Machine-learning estimates, not calculations

a Fm-3m Ir (110)/Cmce BaSiN2 (010) stack was studied in ML-estimated r²SCAN+rVV10 (remark: this method failed a lab check: work of separation), where its interfacial work of separation equals 1.05 J/m². Within ML-estimated r²SCAN+rVV10, a Fd-3m PrMg2 (111)/P63/mmc Mg (10-11) stack is found to have an interfacial work of separation of 1.58 J/m². Within ML-estimated r²SCAN+rVV10, a P4/mmm TiAlN2 (110) [rock salt (100)]/Pmmn Cu3Sn (001) stack is found to have an interfacial work of separation of 1.13 J/m². Within ML-estimated r²SCAN+rVV10, a Fm-3m NbN (100)/Cmcm V2B3 (010) stack is found to have an interfacial work of separation of 5.9 J/m². Within ML-estimated r²SCAN+rVV10, a P63/mmc Mg (0001)/Pa-3 PdAs2 (110) stack is found to have an interfacial work of separation of 1.88 J/m². Within ML-estimated r²SCAN+rVV10, P63/mmc WSe2(0001) on P63mc CdSe(0001)B is found to have an interfacial work of separation of 0.31 J/m². Within ML-estimated r²SCAN+rVV10, P63/mmc Tb(0001) on R-3 ScCl3(0001) (remark: this method failed a lab check: work of separation) is found to have an interfacial work of separation of 0.89 J/m². P6/mmm YCu5(10-10) on Pm-3m MgPd(100) was studied in ML-estimated r²SCAN+rVV10, where its interfacial work of separation equals 3.5 J/m². P41212 TeO2(110) on P-3m1 ZrSe2(0001) was studied in ML-estimated r²SCAN+rVV10, where its interfacial work of separation equals 0.27 J/m². Within ML-estimated r²SCAN+rVV10, YSi (111) with an Au (111) overlayer (remark: this method has passed no lab check, and failed one on pairs that react) is found to have an interfacial work of separation of 2.24 J/m². Within ML-estimated r²SCAN+rVV10, a Pnnm PtGe2 (110)/Fm-3m NdS (100) stack is found to have an interfacial work of separation of 1.4 J/m². Within ML-estimated r²SCAN+rVV10, a P42/mnm Ti2N (110)/P4/mmm NbRu (111) stack is found to have an interfacial work of separation of 4.74 J/m².